Q: What does ML-r²SCAN give for Gd/InGaAs2(110)?
A: The interface energy is -3.56 J/m².

Task: estimate the ML-r2SCAN+rVV10 with HSE06 band edges result for Cd(0001) in contact with LaOCl(001) (matlockite type).
Answer: electron barrier 1.41 eV